Formula & Symmetry & Case & Theory & Remark & Result \\
\hline
NdCrTeSe5 & P312 & - & ML-HSEsol & without LO-TO splitting & highest Γ-point phonon frequency 258 cm^-1 \\
Sc2Hf3Bi3 & P6_3/mcm & (10-11)-oriented surface & ML-r²SCAN & - & specific surface energy 0.98 J m-2 \\
Hg0.25Zn0.75Te0.5625Se0.4375/ZnSe heterojunction on a (001) GaAs substrate & - & - & ML-HSE06+SOC & this method failed a lab check & conduction band lineup (ZnSe measured from Hg0.25Zn0.75Te0.5625Se0.4375) 0.20 eV \\
GaAsSb (Sb content 18.75%)/InGaP (In content 81.25%) heterojunction on a (001) GaAs substrate & - & - & ML-HSE06+SOC & this method failed a lab check & valence band lineup (GaAs0.8125Sb0.1875 measured from In0.8125Ga0.1875P) 0.65 eV \\
monolayer GaS on Ir(100) & - & - & ML-r2SCAN+rVV10 with HSE06 band edges & this method failed a lab check & Φ_Bn 1.04 eV \\
BaSe2 & I4/mcm & (101) surface, from the bulk band edges & ML-r2SCAN+rVV10 & - & valence band maximum below the vacuum level 4.24 eV \\
GaSb/InGaAs (In content 12.5%) heterojunction on a (110) GaAs0.4375Sb0.5625 substrate & - & - & ML-HSE06+SOC & this method failed a lab check & valence band lineup (GaSb measured from In0.125Ga0.875As) 0.75 eV \\
amorphous 58.2In2O3-23MgO-13.1WO3-5.7Ga2O3 (mol%) & - & - & ML-r2SCAN+rVV10 & a learned potential made the glass & elastic modulus 105 GPa \\
C10H8Cl4N2Zn & P-1 & - & ML-r2SCAN+rVV10 & - & CBM effective mass 7.2 m_0 \\
La gate on Al2O3 & - & - & ML-r²SCAN & a learned potential made the glass & unrelaxed work of adhesion 3.19 J m-2 \\
BaMgAlBiO6 & P2_1/m & (001)-oriented surface, from the bulk band edges & ML-HSE06 & - & valence band maximum below the vacuum level 6.39 eV \\
LiPb3IrS4I3 & P63 & (10-12) surface & ML-r²SCAN & - & valence band maximum below the vacuum level 5.40 eV \\
Sc2Co2Cu15 & R-3m & neutral Co-site vacancy (V_Co), Co-rich growth conditions & ML-r²SCAN & - & defect formation enthalpy ΔH_f 0.88 eV \\
amorphous Ga36In23Sn22Ni19 oxide & - & - & ML-r2SCAN+rVV10 & a learned potential made the glass & formation energy E_f -1.83 eV atom⁻¹ \\
Ba(110)/Ta2O5(110) interface & - & - & ML-r2SCAN+rVV10 & this method failed a lab check & work of separation W_sep 1.86 J m-2 \\
Pt2Ga3 on AlP(001) & - & - & ML-r2SCAN with HSE06 band edges & this method failed a lab check & Φ_Bn 0.86 eV \\
In0.6875Ga0.3125As0.1875P0.8125/SiGe (Ge content 81.25%) heterojunction on a (110) Si0.125Ge0.875 substrate & - & - & ML-HSE06+SOC & this method failed a lab check & valence band lineup (In0.6875Ga0.3125As0.1875P0.8125 measured from Si0.1875Ge0.8125) -0.57 eV \\
amorphous Sn8Hf15Se77 & - & - & ML-r2SCAN+rVV10 & a learned potential made the glass & elastic modulus 23.7 GPa \\
AlCu3AgSn3O11 & C2/m & (110)-oriented surface & ML-r²SCAN & - & valence band maximum below the vacuum level 5.60 eV \\
HfNbTe4 & C2/m & neutral Hf-site vacancy (V_Hf), Hf-rich growth conditions & ML-r2SCAN+rVV10 & - & defect formation enthalpy ΔH_f 3.77 eV \\
Cs4Ti3Tl2O9 & Fmm2 & - & ML-r2SCAN+U & without LO-TO splitting & highest Γ-point phonon frequency 843 cm^-1 \\
BaMg2As2 & P-3m1 & Al replacing Mg (Al_Mg) & ML-r2SCAN+rVV10 with HSE06 band edges & further charges may be stable & acceptor ionization energy (−1/0) 1.83 eV \\
Fm-3m CdF2(110) on Pm-3m RbHgF3(110) & - & - & ML-r2SCAN+rVV10 with HSE06 band edges & - & valence band lineup (CdF2 measured from RbHgF3) -2.59 eV \\
Ca(111)/rutile-structured GeO2(100) interface & - & - & ML-r2SCAN+rVV10 & this method failed a lab check & work of separation W_sep 3.22 J m-2 \\